Estimates from a network trained on simulations for known or invented materials (not simulated directly).

## K₀.₅Ag₀.₅TaO₃/AgNbO₃ heterostructure on Ba₀.₅Sr₀.₅TiO₃(001)
an ML model of a dielectric-dependent hybrid + SOC results
remark: this method failed a lab check
conduction band offset (AgNbO₃ relative to K₀.₅Ag₀.₅TaO₃): -0.70 eV

## ordered ZnSiSb₀.₅As₁.₅ in #5, Fe_Zn defect
ML-hybrid DFT (HSE06) results
remark: further charges may be stable
trap level Et − Ev (+/0): 0.01 eV

## a-SiO₂/a-HfO₂ (oxide layer: 50% Pb + 50% Bi)
ML-DFT (r2SCAN) results
remark: a learned potential made the glass; this method failed a lab check; the HfO2 is largely crystalline
change in threshold voltage: -0.823 V

## Ba₀.₅Sr₀.₅HfO₃/Sr₀.₅Pb₀.₅SnO₃ heterostructure on Ba₀.₅Pb₀.₅Sn₀.₅Ti₀.₅O₃(001)
an ML model of a dielectric-dependent hybrid + SOC results
remark: this method failed a lab check
conduction band offset (Sr₀.₅Pb₀.₅SnO₃ relative to Ba₀.₅Sr₀.₅HfO₃): -1.92 eV

## In0.75Ga0.25As/AlAs0.5Sb0.5 on In0.25Al0.75As(001)
ML-HSE06 + SOC results
remark: this method failed a lab check
valence band offset (In₀.₇₅Ga₀.₂₅As relative to AlAs₀.₅Sb₀.₅): 0.06 eV

## LiFe(SO4)2 in C2/m, (100) surface, from the bulk band edges
ML-r²SCAN+U results
ionization potential: 9.40 eV

## CoPdSi₂ in #11
ML-DFT (PBEsol) results
enthalpy of formation: -0.60 eV per atom

## glassy 85.7HfO₂-14.3Ga₂O₃ (mol%)
ML-r²SCAN with HSE06's shift results
remark: a learned potential made the glass; this method failed a lab check
predicted Tauc gap energy ET: 5.28 eV

## Pnma CaTiO₃ (001)/Fm-3m GeTe (110) heterointerface
ML-r²SCAN+rVV10 with HSE06 band edges results
valence band offset (CaTiO₃ relative to GeTe): -3.89 eV

## BaRa₂LaIn₂O₉ in #123
ML-PBEsol + SOC results
resistivity ρ at 300 K: 81 uOhm cm

## Bi₂B₄O₉ in #55, (011)-oriented surface, from the bulk band edges
ML-DFT (r2SCAN) results
ionization potential: 6.49 eV

## CsLi2TlTiO4 in P1
ML-r²SCAN+rVV10 results
shear modulus μ: 18.5 GPa

## Al5RuGe2 in P-4m2
ML-DFT (r2SCAN) results
shear modulus μ: 46.0 GPa

## amorphous Fe72Si14Zr14
ML-DFT (r2SCAN) results
remark: a learned potential made the glass; the modulus is about 15% above a fully relaxed glass's
elastic modulus: 136 GPa

## monolayer WSSe (Se side down) on graphite
ML-r²SCAN+rVV10 results
energy per unit area to separate the interface into unrelaxed slabs: 0.33 J/m^2

## LaScO₃/Sr₀.₅Pb₀.₅SnO₃ heterostructure on PrScO₃(001)
an ML model of a dielectric-dependent hybrid + SOC results
remark: this method failed a lab check
conduction band offset (Sr₀.₅Pb₀.₅SnO₃ relative to LaScO₃): -2.47 eV